In place of calculations or measurements, all entries below give a machine-learned model's estimate of what the named method would yield. Some random noise has been added.

Going by ML-estimated HSE06 hybrid DFT, the binding energy of the added interstitial for one Cu atom in an interstitial position added to a monovacancy with four C substituted in its first shell in Si (remark: all defects neutral) should be 2.7 eV.
Entry for interstitial B neighboring a Sb substitutional in diamond-cubic Ge (Fd-3m, cubic): ML-estimated HSE06 hybrid DFT binding energy of the complex for neutral defects (energy released on pairing) = about 0.4 eV.
For the incremental interstitial binding energy for one Co atom in an interstitial position held at a vacancy decorated with four Ge on adjacent substitutional sites in Si (remark: all defects neutral), the ML-estimated HSE06 hybrid DFT value is 3.0 eV.
Property: pairing energy (positive if bound) for neutral defects; system: a manganese–ruthenium defect pair (Mn_{Si}–Ru_{i}) in Si (silicon); ML-estimated HSE06 hybrid DFT value: 2.3 eV.
Within the ML-estimated HSE06 hybrid DFT approximation, the E_bind (energy cost of separating the pair) for neutral pair from neutral constituents for a defect pair of Mn at an interstitial site and C at an interstitial site in diamond cubic silicon takes the value 1.5 eV.
For B on Ge's site next to Pt on Ge's site in zinc-blende SiGe (F-43m, an ordered alloy), the E_bind for neutral defects (positive = bound) at the ML-estimated HSE06 hybrid DFT level of theory is -0.5 eV.
